Rough figures, taken from calculations and perturbed at random.

According to approximate hybrid DFT (HSE06), the binding energy (positive if they attract) (between neutral defects) for a Ca$_\text{Y}$-Hf$_\text{Y}$ pair in C-type yttria equals about 4.84 eV.
Our approximate hybrid DFT (HSE06) estimate of the binding energy (positive if they attract) (between neutral defects) for Zr on Hf's site next to Zr on Hf's site in HfO2 (Pca21) is about -0.09 eV.
For Ba on Hf's site next to a vacancy of O in monoclinic HfO2 (P21/c) (remark: the host may rearrange around Ba_Hf(0)), the binding energy (positive if they attract) (between neutral defects) expected from approximate hybrid DFT (HSE06) is about 7.57 eV.
The binding energy (positive if they attract) (between neutral defects) obtained with approximate hybrid DFT (HSE06) for an Y$_\text{Al}$-Y$_\text{Al}$ pair in aluminum nitride is -0.72 eV.
Checked the approximate hybrid DFT (HSE06) binding energy (positive if they attract) (between neutral defects) for F on O's site next to La on Hf's site in monoclinic HfO2 (P21/c) and got 4.7 eV.
In the case of a H$_\text{i}$-H$_\text{i}$ pair in α-aluminum oxide (R$\bar{3}$c, no. 167), the binding energy (positive if they attract) (between neutral defects) from approximate hybrid DFT (HSE06) is about 4.0 eV.
For a P$_\text{Si}$-Ti$_\text{Si}$ pair in 4H-silicon carbide, the approximate hybrid DFT (HSE06) binding energy (positive if they attract) (between neutral defects) is about 0.78 eV.
At the approximate hybrid DFT (HSE06) level, the binding energy (positive if they attract) (between neutral defects) for Hf on Si's site next to interstitial K in alpha-quartz SiO2 (P3221) (remark: the host may rearrange around Hf_Si–K_i(0)) is about 1.06 eV.
Checked the approximate hybrid DFT (HSE06) binding energy (positive if they attract) (between neutral defects) for a Si$_\text{Al}$-H$_\text{i}$ pair in rhombohedral perovskite LAO and got 2.3 eV.
Q: What is the approximate hybrid DFT (HSE06) binding energy (positive if they attract) (between neutral defects) for a Cl$_\text{Te}$-Ga$_\text{Cd}$ pair in cadmium telluride? A: 0.3 eV.
The binding energy (positive if they attract) (between neutral defects) obtained with approximate hybrid DFT (HSE06) for an As$_\text{N}$-Fe$_\text{Ga}$ pair in gallium(III) nitride is about -0.28 eV.
Within the approximate hybrid DFT (HSE06) approximation, the binding energy (positive if they attract) (between neutral defects) for B on Si's site next to Ga on Si's site in 4H-SiC (P63mc) takes the value about 0.2 eV.
According to approximate hybrid DFT (HSE06), the binding energy (positive if they attract) (between neutral defects) for a V$_\text{O}$-V$_\text{O}$ pair in monoclinic zirconium dioxide (P2$_{1}$/c, no. 14) equals about -0.19 eV.
The entry for a Ti$_\text{Ga}$-O$_\text{i}$ pair in beta-gallium(III) oxide (C2/m, no. 12) records the approximate hybrid DFT (HSE06) binding energy (positive if they attract) (between neutral defects) as about 1.08 eV.
Modelling a Cl$_\text{C}$-Si$_\text{C}$ pair in 4H-silicon carbide (P6$_{3}$mc, no. 186) with approximate hybrid DFT (HSE06), one finds that the binding energy (positive if they attract) (between neutral defects) is -0.05 eV.
With the approximate hybrid DFT (HSE06) functional, the binding energy (positive if they attract) (between neutral defects) for a Ga$_\text{In}$-N$_\text{O}$ pair in cubic indium(III) oxide works out to about 0.4 eV.
System: a Li$_\text{Al}$-S$_\text{N}$ pair in aluminum nitride; functional: approximate hybrid DFT (HSE06); binding energy (positive if they attract) (between neutral defects): about 5.92 eV.
